Values estimated by a neural network (not first-principles results):

TlGaAl₂As₄ [No. 31], at 300 kelvin | ML-r2SCAN+rVV10 | phonon thermal conductivity κph in grains of size 100 nm 4.21 W m-1 K-1
NbBr4 [C2/m], at 300 K | ML-r2SCAN+rVV10 | phonon thermal conductivity κph in grains of size 100 nm 1.48 W m-1 K-1
Mg2CdO3 [Immm], at 300 K | ML-r2SCAN+U | phonon thermal conductivity κph in grains of size 100 nm 5.6 W m-1 K-1
Er₇In₉O₂₄ [No. 148], at 300 kelvin | ML-r2SCAN | phonon thermal conductivity κph in grains of size 100 nm 2.70 W m-1 K-1
Eu₂MgSi₂O₇ [No. 113], at 300 kelvin | ML-r2SCAN | phonon thermal conductivity κph in grains of size 100 nm 1.47 W m-1 K-1
Na₃AgSe₂ [No. 72], at 300 kelvin | ML-r2SCAN | phonon thermal conductivity κph in grains of size 100 nm 0.90 W m-1 K-1
Cu₆Ge₂SnS₈ [No. 115], at 300 kelvin | ML-r2SCAN | phonon thermal conductivity κph in grains of size 100 nm 2.14 W m-1 K-1
C₁₁H₁₄N₄O₇ [No. 2], at 300 kelvin | ML-r2SCAN+rVV10 | phonon thermal conductivity κph in grains of size 100 nm 1.52 W m-1 K-1
Al2TeS2 [I41md], at 300 K | ML-r2SCAN+rVV10 | phonon thermal conductivity κph in grains of size 100 nm 2.42 W m-1 K-1
EuFeW3O12 [P-1], at 300 K | ML-r2SCAN+U | phonon thermal conductivity κph in grains of size 100 nm 1.40 W m-1 K-1
Tm₃O₄Cl [No. 63], at 300 kelvin | ML-r2SCAN | phonon thermal conductivity κph in grains of size 100 nm 3.64 W m-1 K-1
SrVSbO₆ [No. 163], at 300 kelvin | ML-r2SCAN+U | phonon thermal conductivity κph in grains of size 100 nm 3.07 W m-1 K-1